Machine-learning estimates for possibly hypothetical materials.

A (130)-oriented surface of V3GaSe (space group Cmcm, #63) was studied in ML-r2SCAN meta-GGA, where its azimuthally averaged tensile surface stress equals 1.0 N/m.
the interface of InAlP (In content 81.25%) with GaAsP (P content 18.75%), coherently strained to (001)-oriented GaAs was studied in ML-HSE06 + spin-orbit coupling, where its predicted bandgap of GaAs0.8125P0.1875 equals 1.5 eV.
Within ML-r2SCAN meta-GGA, SrLaVPtN (space group Cm, #8) is found to have a R(550 nm) of 42 %.
La3Mg2Al (space group Cmmm) was studied in ML-r2SCAN meta-GGA, where its 13 component of the elastic stiffness tensor in Voigt notation equals 33 GPa.